The following values are all machine-learning estimates of the named functional's results, rather than calculations or measurements. Some random noise has been added.

System: Cd on N's site next to interstitial W in Si2N2O (Cmc21); functional: ML-hybrid DFT (HSE06); binding energy of the complex (neutral pair from neutral constituents, isolated defects minus complex): about 4.5 eV.
Checked the ML-hybrid DFT (HSE06) pair binding energy for neutral pair from neutral constituents (isolated defects minus complex) for a pair made of a Fe interstitial defect and a H interstitial defect in cubic In2O3 and got 0.6 eV.
The ML-hybrid DFT (HSE06) number for the pairing energy for neutral defects (positive means attraction) of a vacancy of Sc next to Al on Sc's site in cubic Sc2O3 (Ia-3) is -0.2 eV.
In the case of a nearest-neighbor Nᵢ–Fe_{Si} pair in zircon-type ZrSiO₄, the E_bind (neutral defects, energy released on pairing) from ML-hybrid DFT (HSE06) is 2.3 eV.
ML-hybrid DFT (HSE06) predicts the association energy (neutral pair from neutral constituents, positive = bound) for a nearest-neighbor W_i–Te_S pair in cubic ZnS to be about 0.2 eV.
As for O-site Se neighboring O-site C in C-type O$_3$Sc$_2$, the binding energy (energy cost of separating the pair) for neutral pair from neutral constituents with ML-hybrid DFT (HSE06) comes out at about 1.6 eV.
The association energy (energy cost of separating the pair) for neutral pair from neutral constituents that ML-hybrid DFT (HSE06) assigns to a vacancy of W next to interstitial Ti in 2H-WSe2 (P63/mmc) is 5.5 eV.
Applied to the V_Mo defect and an added Pt atom on top of the layer side by side in 1L-MoS<sub>2</sub>, ML-hybrid DFT (HSE06) gives the pairing energy (isolated neutral defects minus neutral pair, positive if bound) as 5.13 eV.
Evaluating the binding energy for neutral pair from neutral constituents (isolated defects minus complex) for a zirconium interstitial paired with palladium at the molybdenum position in 2H-MoS2 with ML-hybrid DFT (HSE06) gives 2.0 eV.
Here the pair binding energy (> 0 is attractive) for neutral pair from neutral constituents for a complex of phosphorus replacing oxygen and interstitial gold in m-hafnium(IV) oxide is given by ML-hybrid DFT (HSE06) as 2.0 eV.
For the binding energy (positive if they attract) (between neutral defects) for Fe on Ga's site next to Mn on Ga's site in β-Ga2O3 (C2/m), the ML-hybrid DFT (HSE06) value is about 0.8 eV.
If you need the pairing energy for neutral defects (energy released on pairing) for interstitial C next to interstitial S in zinc-blende AlAs (F-43m), ML-hybrid DFT (HSE06) gives about 1.6 eV.
Our ML-hybrid DFT (HSE06) estimate of the pair binding energy (neutral charge states, negative if unbound) for a complex of the P_S substitutional defect and a single N adatom at nearest-neighbour separation in 1L-MoS<sub>2</sub> is 1.8 eV.
The value we adopt for the ML-hybrid DFT (HSE06) binding energy for neutral defects (energy released on pairing) of the sulfur-barium pair (S_O–Ba_Ga) in beta-Ga₂O₃ is -0.38 eV.
Estimated E_bind for neutral defects (positive = bound) for a complex of a C atom occupying a N lattice site and Co in an interstitial position in AlN (ML-hybrid DFT (HSE06)): 5.1 eV.
